SrFeTeO6 (space group C2) by ML-HSE06, on the structure from r2SCAN+U → high-frequency dielectric constant 4.14
francium chloride (space group Pm-3m) by ML-HSE06 hybrid DFT → high-frequency dielectric constant 2.87
Rb2HfSeS2 (space group Cmcm) by ML-HSE06 hybrid DFT → high-frequency dielectric constant 4.06
TlLuW2O8 (space group C2/c) by ML-r2SCAN meta-GGA → electronic part of the relative permittivity at the r²SCAN level 4.73
calcium heptafluorotantalate (space group P2_1/m) by ML-r2SCAN meta-GGA → high-frequency dielectric constant 2.43
SrZn(NbO4)F (space group P2_1/c) by ML-r2SCAN meta-GGA → electronic part of the relative permittivity at the r²SCAN level 3.73
yttrium orthotantalate (space group I4_1/a) by ML-HSE06 hybrid DFT → high-frequency dielectric constant 3.99
HfZn2Sn11W2N4O26 (space group P-1) by ML-r2SCAN meta-GGA → high-frequency dielectric constant 4.74
BeCdSi2As4 (space group I-4) by ML-r2SCAN meta-GGA → high-frequency dielectric constant 10.7
TaAlSi30C32 (space group P-43m) by ML-r2SCAN meta-GGA → electronic part of the relative permittivity at the r²SCAN level 6.94
Ni3ZrO5 (space group Pc) by ML-HSE06 hybrid DFT → high-frequency dielectric constant 4.64
Ba4PtSe3 (space group Pm-3m) by ML-HSE06 hybrid DFT → high-frequency dielectric constant 5.74
ZnMnCr4Se8 (space group F-43m) by ML-r2SCAN and HSE06 → high-frequency dielectric constant 8.9
BeSiP4Pb3O16 (space group P-1) by ML-r2SCAN meta-GGA → high-frequency dielectric constant 3.27
Pb2RhTaO6 (space group Fm-3m) by ML-r2SCAN meta-GGA → electronic part of the relative permittivity at the r²SCAN level 7.92
K4FeCu3O5 (space group P4/mmm) by ML-r2SCAN+U and PBEsol+U → high-frequency dielectric constant 3.80